Approximate values from a learned model for possibly hypothetical materials (not simulated directly).

Calculations on a Bi substitutional on Te in Zn2TeSe (space group R3m) (in the growth regime where the defect forms most readily) with ML-r2SCAN+rVV10 with HSE06 band edges (remark: further charges may be stable) yield a defect formation energy at mid-gap of 1.06 eV.

With ML-r2SCAN+rVV10 with HSE06 band edges, we obtain for a S substitutional on Sb in BaAgSb (space group P63/mmc) (in the growth regime where the defect forms most readily) (remark: further charges may be stable) a defect formation energy at mid-gap of 1.95 eV.

With ML-r2SCAN+rVV10 with HSE06 band edges, we obtain for a Fe substitutional on As in Zn2GeAs4Se10 (space group P42/mbc) (in the growth regime where the defect forms most readily) (remark: further charges may be stable) a defect formation energy at mid-gap of 0.84 eV.

With ML-r2SCAN with HSE06 band edges, we obtain for Li vacancy in LiTaV6O17 (space group I-42d) (in the growth that favours it most) (remark: further charges may be stable) a defect formation energy at mid-gap of 0.63 eV.

With ML-r2SCAN with HSE06 band edges, we obtain for a vacant vanadium site in Nb7VO20 (space group Immm) (in the growth regime where the defect forms most readily) (remark: further charges may be stable) a defect formation energy at mid-gap of 5.71 eV.

With an ML model of the study of a defect (r2SCAN+rVV10, against HSE06's band edges, with one trapped carrier's self-interaction removed), we obtain for a Rb substitutional on Pb in PbO (lead(II) oxide) (space group Pbcm) (remark: further charges may be stable) a ΔE_f of the defect at midgap under optimal growth conditions for its formation of 0.62 eV.

Calculations on a vacant Mn site in MnNb4In2O14 (space group P-1) (in the growth regime where the defect forms most readily) with ML-r2SCAN with HSE06 band edges (remark: further charges may be stable) yield a defect formation energy at mid-gap of 0.88 eV.

Calculations on the Na self-interstitial in Na4(H2P2O7)2·H2O (space group C2/c) (in the growth regime where the defect forms most readily) with ML-r2SCAN with HSE06 band edges (remark: further charges may be stable) yield a defect formation energy at mid-gap of 1.18 eV.

With an ML model of the study of a defect (r2SCAN, against HSE06's band edges), we obtain for a vanadium substitutional on Ge in CdZnGe2P4 (space group I-4) (remark: further charges may be stable) a ΔE_f of the defect at midgap under optimal growth conditions for its formation of 1.35 eV.

Calculations on P on Se's site in CuInZrSe3 (space group Cmcm) (in the growth that favours it most) with ML-r2SCAN with HSE06 band edges (remark: further charges may be stable) yield a defect formation energy at mid-gap of 0.61 eV.

With ML-r2SCAN+rVV10 with HSE06 band edges, we obtain for Zn on Se's site in ZrSe3 (space group P21/m) (in the growth that favours it most) (remark: further charges may be stable) a defect formation energy at mid-gap of 1.89 eV.

With ML-r2SCAN+rVV10 with HSE06 band edges, we obtain for a vacant Si site in RbSmSiS4 (space group P212121) (in the growth regime where the defect forms most readily) (remark: further charges may be stable) a defect formation energy at mid-gap of 1.77 eV.